ML-r²SCAN+rVV10 gives the molybdenum(III) bromide (031) surface (space group #59) a surface energy of 0.23 J/m2. ML-r²SCAN+D3 predicts that melt-quenched amorphous As0.47Sb0.28Se0.25 (remark: a learned potential made the glass) has a formation energy per atom of 0.02 eV atom⁻¹.